Ag<sub>2</sub>GeTeO<sub>6</sub> (P-31c, #163); ML-r²SCAN (remark: without LO-TO splitting); highest optical phonon frequency at Γ 681 cm⁻¹
SiGePt2O8 (P21/c); ML-HSE06 (remark: without LO-TO splitting); highest optical phonon frequency at Γ 868 cm⁻¹
AsI<sub>7</sub> (Pnma, #62); ML-r2SCAN+rVV10 (remark: without LO-TO splitting); highest optical phonon frequency at Γ 202 cm⁻¹
La<sub>5</sub>Si<sub>6</sub>N<sub>13</sub> (Cmce, #64); ML-r²SCAN (remark: without LO-TO splitting); highest optical phonon frequency at Γ 1037 cm⁻¹
Li<sub>2</sub>ZnSeS (R3m, #160); ML-r2SCAN+rVV10 (remark: without LO-TO splitting); highest optical phonon frequency at Γ 423 cm⁻¹
ordered ZrTe<sub>0.5</sub>S<sub>1.5</sub> (P-3m1, #164); ML-r2SCAN+rVV10 (remark: without LO-TO splitting); highest optical phonon frequency at Γ 330 cm⁻¹
Ca2SiSnBi4O12 (P21); ML-r²SCAN (remark: without LO-TO splitting); highest optical phonon frequency at Γ 877 cm⁻¹
Ba<sub>7</sub>Mn(BO<sub>3</sub>)<sub>6</sub> (R-3, #148); ML-r2SCAN+U (remark: without LO-TO splitting); highest optical phonon frequency at Γ 1306 cm⁻¹
weberite strontium pyroantimonate; ML-HSE06 (remark: without LO-TO splitting); highest optical phonon frequency at Γ 812 cm⁻¹
MnTi<sub>3</sub>O<sub>8</sub> (P-4m2, #115); ML-r²SCAN (remark: without LO-TO splitting); highest optical phonon frequency at Γ 838 cm⁻¹
LaPdF<sub>6</sub> (R3m, #160); ML-r²SCAN (remark: without LO-TO splitting); highest optical phonon frequency at Γ 560 cm⁻¹
Y<sub>3</sub>Ag<sub>4</sub>Ga<sub>4</sub> (Immm, #71); ML-r²SCAN (remark: without LO-TO splitting); highest optical phonon frequency at Γ 223 cm⁻¹
SrN<sub>2</sub> (strontium diazenide) (I4/mmm, #139); ML-r²SCAN (remark: without LO-TO splitting); highest optical phonon frequency at Γ 1561 cm⁻¹
NaLiY<sub>2</sub>Te<sub>4</sub> (P2/m, #10); ML-r2SCAN+rVV10 (remark: without LO-TO splitting); highest optical phonon frequency at Γ 222 cm⁻¹
CrCo<sub>2</sub>CuPt (Pmm2, #25); ML-r²SCAN (remark: without LO-TO splitting); highest optical phonon frequency at Γ 271 cm⁻¹
MgBeGe<sub>4</sub>Te<sub>8</sub>As<sub>8</sub> (P1, #1); ML-r²SCAN (remark: without LO-TO splitting); highest optical phonon frequency at Γ 461 cm⁻¹